Values estimated by a neural network for possibly hypothetical materials (not simulated directly)

AlFe3Si3Ni9N6 in P-1 by ML-DFT-r2SCAN → permittivity at 633 nm (ε1) 3
Al3Zn13In3Cu13 in Cccm by ML-DFT-r2SCAN → permittivity at 633 nm (ε1) -18
La8As in I4/mmm by ML-DFT-r2SCAN → permittivity at 633 nm (ε1) -16
ScZrNiCu in P4mm by ML-DFT-r2SCAN → permittivity at 633 nm (ε1) -2
Y5Ga5CuW4 in C2/m by ML-DFT-r2SCAN → permittivity at 633 nm (ε1) 2
CoMgGa in Aea2 by ML-DFT-r2SCAN → permittivity at 633 nm (ε1) 0
CaNi6Rh2 in P4/mmm by ML-DFT-r2SCAN → permittivity at 633 nm (ε1) -10
Zr3Au2Al7 in R-3m by ML-DFT-r2SCAN → permittivity at 633 nm (ε1) 3
Ca3AlCu6Sn4Pd8 in Imm2 by ML-DFT-r2SCAN → permittivity at 633 nm (ε1) -9
ordered Zr0.5Ti0.5Nb2 in P2/m by ML-DFT-r2SCAN → permittivity at 633 nm (ε1) -9
Ca3MnSiAu4 in C2/m by ML-DFT-r2SCAN → permittivity at 633 nm (ε1) -4
Y2Rh5B4 in Fmmm by ML-DFT-r2SCAN → permittivity at 633 nm (ε1) -1
Mn6V6Co7Ge10N3 in C2/m by ML-DFT-r2SCAN → permittivity at 633 nm (ε1) 5
Hf2PdW in P4/mmm by ML-DFT-r2SCAN → permittivity at 633 nm (ε1) -1
Sr2Ni4IrSi3 in P-4m2 by ML-DFT-r2SCAN → permittivity at 633 nm (ε1) -6
Y6CoSn2 in I4/m by ML-DFT-r2SCAN → permittivity at 633 nm (ε1) 2
ordered Ba0.5Ca0.5Pt2Si in P-6m2 by ML-DFT-r2SCAN → permittivity at 633 nm (ε1) -4
Sc4CuZnGa2 in R-3m by ML-DFT-r2SCAN → permittivity at 633 nm (ε1) 3
ordered Y6Ge3AsSe1.5S0.5 in C2/m by ML-r²SCAN+rVV10 → permittivity at 633 nm (ε1) 5
TaNi3Pt4 in I4/mmm by ML-DFT-r2SCAN → permittivity at 633 nm (ε1) -1
BaMg2Zn2Te2 in R-3m by ML-DFT-r2SCAN → permittivity at 633 nm (ε1) 6
Y3Mg7In4 in C2/m by ML-DFT-r2SCAN → permittivity at 633 nm (ε1) -4
La3Cu8Sb3 in P21/c by ML-DFT-r2SCAN → permittivity at 633 nm (ε1) 3
Zn2InGe2Ir3 in Pnn2 by ML-DFT-r2SCAN → permittivity at 633 nm (ε1) 4